Surrogate-model predictions

Calculations on the α-Ga(111)/orthorhombic InS(010) interface with ML-predicted r2SCAN+rVV10 (remark: this method failed a lab check: work of separation) yield a work of interfacial separation of 1.13 J m⁻².
With ML-predicted r2SCAN+rVV10, we obtain for the cubic LaCd(100)/orthorhombic Ta3N5(001) interface (remark: this method failed a lab check: work of separation) a work of interfacial separation of 2.85 J m⁻².
With ML-predicted r2SCAN+rVV10, we obtain for the cubic LaRu2(111)/cubic Ti2C(111) interface a work of interfacial separation of 3.27 J m⁻².
With ML-predicted r2SCAN+rVV10, we obtain for the CrB-type TaB(111)/hexagonal La10Si8O3(10-10) interface a work of interfacial separation of 2.66 J m⁻².